Values estimated by a neural network for materials that may not exist (not calculations):

Pt on H-terminated diamond(110) | ML-DFT (r2SCAN) | specific interface energy γ$_i$ 0.87 J m-2
film of PdGa on silicon (111) | ML-DFT (r2SCAN) | specific interface energy γ$_i$ 0.64 J m-2
film of Pd$_5$In$_3$ on gallium phosphide (110) | ML-DFT (r2SCAN) | specific interface energy γ$_i$ 0.86 J m-2
ErAs on AlN(0001) | ML-DFT (r2SCAN) | specific interface energy γ$_i$ 1.90 J m-2